Estimated by a model fitted to DFT

Compound  Space group  Case  Functional  Result
cubic diamond (carbon)  -  oxygen-carbon pair (O_{C}–C_{i})  ML-estimated hybrid DFT (HSE06)  binding energy of the complex (O_{C}′ + C_{i}′ → (O_{C}–C_{i})′′, > 0 is attractive) 4.83 eV
monoclinic hafnium(IV) oxide  #14  strontium-iron pair (Sr_{Hf}–Fe_{i})  ML-estimated hybrid DFT (HSE06)  binding energy of the complex (Fermi energy at mid-gap, > 0 is attractive) 0.88 eV
indium gallium zinc oxide  #10  cadmium-germanium pair (CdGa–GeZn), ordered alloy  estimated hybrid DFT (HSE06)  binding energy of the complex (Cd_{Ga}′ + Ge_{Zn}^{••} → (Cd_{Ga}–Ge_{Zn})^{•}, > 0 is attractive) 0.79 eV
h-BN  P6$_{3}$/mmc, hexagonal  boron-site magnesium next to boron-site zinc  ML-hybrid DFT (HSE06)  binding energy of the complex (Fermi energy at mid-gap, > 0 is attractive) -0.21 eV
4H-SiC  P63mc  Ga on C's site next to interstitial Ni  surrogate hybrid DFT (HSE06)  binding energy of the complex (Ga_{C}^{•} + Ni_{i}^{•} → (Ga_{C}–Ni_{i})^{••}, > 0 is attractive) 0.76 eV
2H-MoS2  P63/mmc  F on S's site next to interstitial Mn  surrogate hybrid DFT (HSE06)  binding energy of the complex (F_{S}^{×} + Mn_{i}^{•} → (F_{S}–Mn_{i})^{•}, > 0 is attractive) 1.02 eV
wurtzite ZnO  P63mc  Mg on Zn's site next to interstitial K  ML-predicted hybrid DFT (HSE06)  binding energy of the complex (neutral defects, > 0 is attractive) 0.05 eV
ceria (CeO2)  Fm-3m  I on O's site next to Na on Ce's site  ML-estimated hybrid DFT (HSE06)  binding energy of the complex (I_{O}^{•} + Na_{Ce}^{•} → (I_{O}–Na_{Ce})^{••}, > 0 is attractive) 2.66 eV
bixbyite diindium trioxide  #206  fluorine-sodium pair (FO–NaIn)  ML-hybrid DFT (HSE06)  binding energy of the complex (F_{O}^{•} + Na_{In}^{•} → (F_{O}–Na_{In})^{••}, > 0 is attractive) 0.44 eV
diamond-cubic germanium  #227  indium-platinum pair (InGe–PtGe)  estimated hybrid DFT (HSE06)  binding energy of the complex (In_{Ge}′ + Pt_{Ge}^{•} → (In_{Ge}–Pt_{Ge})^{×}, > 0 is attractive) 0.7 eV
diamond cubic Si  Fd-3m  Li on Si's site next to interstitial H  ML-predicted hybrid DFT (HSE06)  binding energy of the complex (Li_{Si}^{×} + H_{i}^{•} → (Li_{Si}–H_{i})^{•}, > 0 is attractive) 1.29 eV
tetragonal rutile tin(IV) oxide  -  lithium-antimony pair (LiSn–SbSn)  ML-estimated hybrid DFT (HSE06)  binding energy of the complex (Li_{Sn}′ + Sb_{Sn}^{•} → (Li_{Sn}–Sb_{Sn})^{×}, > 0 is attractive) 0.77 eV
HfSiO4  I41/amd  F on O's site next to Zn on Hf's site  ML-hybrid DFT (HSE06)  binding energy of the complex (neutral defects, > 0 is attractive) 6.29 eV
zinc-blende GaP  F-43m  Ca on Ga's site next to interstitial Fe  surrogate hybrid DFT (HSE06)  binding energy of the complex (Ca_{Ga}′ + Fe_{i}^{×} → (Ca_{Ga}–Fe_{i})′, > 0 is attractive) 0.19 eV
alpha-aluminum(III) oxide  #167  iron-vacancy pair (FeAl–VO)  ML-hybrid DFT (HSE06)  binding energy of the complex (Fermi energy at the conduction band edge, > 0 is attractive) 1.49 eV
wurtzite aluminium nitride  #186  rhenium-yttrium pair (ReAl–YAl)  surrogate hybrid DFT (HSE06)  binding energy of the complex (Re_{Al}^{•} + Y_{Al}^{×} → (Re_{Al}–Y_{Al})^{•}, > 0 is attractive) 0.2 eV
zinc-blende gallium monoarsenide  -  nitrogen-chromium pair (N_{As}–Cr_{i})  ML-hybrid DFT (HSE06)  binding energy of the complex (Fermi energy at the conduction band edge, > 0 is attractive) 0.44 eV
monoclinic ZrO2  P21/c  W on Zr's site next to interstitial F  ML-estimated hybrid DFT (HSE06)  binding energy of the complex (neutral defects, > 0 is attractive) 2.6 eV
sinoite (disilicon dinitride oxide)  -  aluminum-zinc pair (AlSi–ZnSi)  estimated hybrid DFT (HSE06)  binding energy of the complex (neutral defects, > 0 is attractive) 0.66 eV
wurtzite gallium mononitride  -  carbon-calcium pair (CN–CaGa)  surrogate hybrid DFT (HSE06)  binding energy of the complex (C_{N}′ + Ca_{Ga}′ → (C_{N}–Ca_{Ga})′′, > 0 is attractive) -1.16 eV
rutile TiO2  P42/mnm  Sc on Ti's site next to interstitial F  ML-estimated hybrid DFT (HSE06)  binding energy of the complex (Sc_{Ti}′ + F_{i}^{•} → (Sc_{Ti}–F_{i})^{×}, > 0 is attractive) 0.46 eV
calcium difluoride  #225  gallium-nitrogen pair (GaCa–NF)  surrogate hybrid DFT (HSE06)  binding energy of the complex (neutral defects, > 0 is attractive) 5.66 eV
beta-trisilicon tetranitride  -  gallium-manganese pair (Ga_{Si}–Mn_{i})  ML-estimated hybrid DFT (HSE06)  binding energy of the complex (Ga_{Si}′ + Mn_{i}^{••} → (Ga_{Si}–Mn_{i})^{•}, > 0 is attractive) 1.63 eV
zinc-blende SiGe  -  gallium-zinc pair (GaSi–ZnSi), ordered alloy  estimated hybrid DFT (HSE06)  binding energy of the complex (Ga_{Si}′ + Zn_{Si}′′ → (Ga_{Si}–Zn_{Si})′′′, > 0 is attractive) -0.62 eV